tetragonal SnO<sub>2</sub>(100)/orthorhombic SrZrO<sub>3</sub>(001) heterojunction; ML-r²SCAN+rVV10 with HSE06 band edges; valence band offset E<sub>v</sub>(SnO<sub>2</sub>) − E<sub>v</sub>(SrZrO<sub>3</sub>) 0.2 eV
K<sub>2</sub>(SH)Cl [P6<sub>3</sub>mc]; ML-r²SCAN+rVV10; predicted band gap 4.2 eV
HgBeAl4Te8 [C2], carriers: holes; ML-HSE06 with spin-orbit coupling where it matters, averaged at 300 K, over all directions; direction-averaged hole mass from HSE06 0.6 m₀
NASICON-type NaZr<sub>2</sub>(PO<sub>4</sub>)<sub>3</sub>, migration of the Na vacancy, ion charge: 2, path: the easiest; ML-HSE06 on a learned potential's paths; E<sub>mig</sub> 1.1 eV
Mg<sub>2</sub>H<sub>2</sub>O [P-3m1]; an ML model of a calculation of effective masses (r²SCAN on HSE06's structure, without spin-orbit coupling); average effective mass of holes 1.2 m₀
triclinic Bi₁₆Ni₂NdSr₇ [#2]; ML-r2SCAN; B<sub>0</sub> 39 GPa
melt-quenched amorphous B–N (5 at.% B and 95 at.% N, ρ = 3.389 g/cm³); ML-r²SCAN+rVV10 (remark: a learned potential made the glass); ΔE<sub>f</sub> 0.1 eV atom⁻¹
Li<sub>3</sub>CaMg<sub>2</sub>I<sub>6</sub>Br<sub>3</sub> [P2<sub>1</sub>/m], T = 300 K; ML-r²SCAN+rVV10; κ<sub>lat</sub> without phonon-isotope scattering 0.7 W/m-K